# A fitted model's guesses for materials that may not exist

When Ag1 Hf4 In3 in P4/mmm, tetragonal is calculated with ML-r2SCAN, the ρλ along the most favorable axis is 10.8 ×10⁻¹⁶ Ω m².
When Sr3Ga6Sn4PdPt10 in P-6m2 is calculated with ML-r2SCAN, the ρλ along the most favorable axis is 13.2 ×10⁻¹⁶ Ω m².
We ran ML-r2SCAN on Al5 Ru6 Sc1 in Immm, orthorhombic and found that its ρλ along the most favorable axis is 7.7 ×10⁻¹⁶ Ω m².
We ran ML-r2SCAN+rVV10 on Ge1 Se5 Sr2 U1 in Cmc21, orthorhombic and found that its ρλ along the most favorable axis is 83 ×10⁻¹⁶ Ω m².